Machine-learning estimates, not calculations

ML-estimated r2SCAN+rVV10 run on hexagonal Re (10-10)/trigonal SrGeTeO6 (11-20) interface (remark: this method failed a lab check: work of separation) finished: ideal work of separation (W_sep) = 3.06 J/m^2
ML-estimated r2SCAN+rVV10 run on hexagonal Zr5Al3C (10-10)/orthorhombic antiperovskite Sr3SiO (100) interface (remark: this method failed a lab check: work of separation) finished: ideal work of separation (W_sep) = 1.21 J/m^2
ML-estimated r2SCAN+rVV10 run on cubic BaNbO3 (100)/rhombohedral KYS2 (0001) interface (remark: this method failed a lab check: work of separation) finished: ideal work of separation (W_sep) = 0.49 J/m^2
ML-estimated r2SCAN+rVV10 run on tetragonal TaMoN (001)/cubic ZnGa2O4 (100) interface (remark: this method failed a lab check: work of separation) finished: ideal work of separation (W_sep) = 2.57 J/m^2
ML-estimated r2SCAN+rVV10 run on orthorhombic SrSn (001)/hexagonal Tc (0001) interface finished: ideal work of separation (W_sep) = 2.04 J/m^2
ML-estimated r2SCAN+rVV10 run on cubic GaAs (100)/half-Heusler VFeSb (110) interface finished: ideal work of separation (W_sep) = 2.33 J/m^2
ML-estimated r2SCAN+rVV10 run on pyrite-type PdSb2 (110)/A15 Cr3Si (110) interface finished: ideal work of separation (W_sep) = 3.84 J/m^2
ML-estimated r2SCAN+rVV10 run on tetragonal RbAlF4 (111)/tetragonal Ca2ZnN2 (001) interface finished: ideal work of separation (W_sep) = 0.7 J/m^2
ML-estimated r2SCAN+rVV10 run on trigonal Ta2C (0001)/trigonal SrMg2Sb2 (0001) interface (remark: this method failed a lab check: work of separation) finished: ideal work of separation (W_sep) = 2.06 J/m^2
ML-estimated r2SCAN+rVV10 run on tetragonal SrNb4O6 (001)/γ′-Cu3Al (021) interface finished: ideal work of separation (W_sep) = 1.64 J/m^2
ML-estimated r2SCAN+rVV10 run on monoclinic BiSe2 (100)/rock-salt MgO (100) interface finished: ideal work of separation (W_sep) = 0.42 J/m^2
ML-estimated r2SCAN+rVV10 run on P6/mmm NbAu2(10-10) on Cmcm BaZnOS(010) (remark: this method failed a lab check: work of separation) finished: ideal work of separation (W_sep) = 1.37 J/m^2